Predictions of a model fitted to DFT:

Lu2FeAl3 in R-3m, (11-20) surface | ML-DFT (r2SCAN) | work function: 4.0 eV
MgPdGa in Pnma | ML-DFT (r2SCAN) | shear modulus: 27 GPa
Ca<sub>2</sub>Fe<sub>3</sub>P<sub>6</sub>SeO<sub>24</sub> in P1 | ML-r2SCAN+U | energy of formation: -2.3 eV per atom
Zr<sub>2</sub>GeAl<sub>5</sub> in Pbam | ML-DFT (r2SCAN) | shear modulus: 74 GPa
AgTaSi<sub>2</sub>O<sub>7</sub> in P4bm | ML-DFT (r2SCAN) | electronic permittivity: 3.3
cubic Ca<sub>3</sub>SnO(100)/cubic C(111) heterostructure | ML-r2SCAN+rVV10 with HSE06 band edges | valence offset (film less substrate): 2.1 eV
amorphous aluminum tellurium titanium oxide (Te/(Al+Te+Ti) = 0.32, Ti/(Al+Te+Ti) = 0.1) | ML-DFT (r2SCAN) (remark: a learned potential made the glass) | predicted gap with tail states: 2.8 eV
amorphous As27Si11Se38Te24 | ML-r2SCAN+D3 (remark: a learned potential made the glass) | predicted gap without tail states: 1.5 eV